Estimated by a model fitted to DFT

Ti2O(10-10)/Lu(10-11) by ML-r2SCAN+rVV10 => ideal work of separation (W_sep) 3.39 J/m²
PdCoO2(0001)/InP(111)A by ML-r2SCAN+rVV10 (remark: this method failed a lab check: work of separation) => ideal work of separation (W_sep) 3.32 J/m²
Ca(001)/rock salt-type ZrN(110) interface by ML-r2SCAN+rVV10 (remark: this method has passed no lab check, and failed one on pairs that react) => separation work 2.36 J/m²
TiSi2(010) [Cmcm]/La2O2Te(102) by ML-r2SCAN+rVV10 (remark: this method failed a lab check: work of separation) => ideal work of separation (W_sep) 1.17 J/m²
cubic GaN(110)/Cu3NbS4(110) by ML-r2SCAN+rVV10 => ideal work of separation (W_sep) 0.96 J/m²
Pm-3m PdCu3(100) on Fd-3m ZnGa2O4(100) by ML-r2SCAN+rVV10 (remark: this method failed a lab check: work of separation) => ideal work of separation (W_sep) 1.89 J/m²
Ru(0001)/CuInSe2(110) by ML-r2SCAN+rVV10 (remark: this method failed a lab check: work of separation) => ideal work of separation (W_sep) 2.16 J/m²
TbTe(100)/K3OI(110) by ML-r2SCAN+rVV10 (remark: this method failed a lab check: work of separation) => ideal work of separation (W_sep) 0.28 J/m²